Compound; Space group; Theory; Result
Ta2Mn2C3; R-3m; ML-r2SCAN, quasi-harmonic to first order; mean linear thermal expansion at 300 K by r2SCAN 6.2 10⁻⁶/K
Zn4SiS6; Cc; ML-r2SCAN+rVV10, quasi-harmonic to first order; mean linear thermal expansion at 300 K by r2SCAN 8.1 10⁻⁶/K
La15Y12Zn6Fe6Ge4; Im-3; ML-r2SCAN, quasi-harmonic to first order; mean linear thermal expansion at 300 K by r2SCAN 11.5 10⁻⁶/K
Al2In3GaN6; Imma; ML-r2SCAN; mean linear thermal expansion at 300 K 7.7 ppm/K
Ra3Li3Co3WC6N4; Pnma; ML-r2SCAN, quasi-harmonic to first order; mean linear thermal expansion at 300 K by r2SCAN 12.6 10⁻⁶/K
Cd2TiGeO6; P21/c; ML-r2SCAN, quasi-harmonic to first order; mean linear thermal expansion at 300 K by r2SCAN 8.6 10⁻⁶/K
BaBi3Sb; P-1; ML-r2SCAN+rVV10, quasi-harmonic to first order; mean linear thermal expansion at 300 K by r2SCAN 17.4 10⁻⁶/K
NaGe2N3; Cmc21; ML-r2SCAN, quasi-harmonic to first order; mean linear thermal expansion at 300 K by r2SCAN 5.5 10⁻⁶/K